# Properties predicted by machine learning for possibly hypothetical materials (not simulated directly)

When Nb₉InHgP₁₄ (I4/mmm) is calculated with ML-r2SCAN, the R(650 nm) is 46 %. We ran ML-r2SCAN on GaPt₅Si (P4/mmm) and found that its R(650 nm) is 60 %. We ran ML-r2SCAN on Tb4PdCd (F-43m) and found that its R(650 nm) is 52 %. When La₂NiScZn₆ (Fm3̄m) is calculated with ML-r2SCAN, the R(650 nm) is 56 %. We ran ML-r2SCAN on Ca₅Al₉Ru₂Pt₃ (Immm) and found that its R(650 nm) is 54 %. When ScSr₃Al₈ (P3m1) is calculated with ML-r2SCAN, the R(650 nm) is 56 %. When PrCo₉Si₄ (I4/mcm) is calculated with ML-r2SCAN, the R(650 nm) is 56 %. When Pr₂NiAu (P4/mmm) is calculated with ML-r2SCAN, the R(650 nm) is 51 %.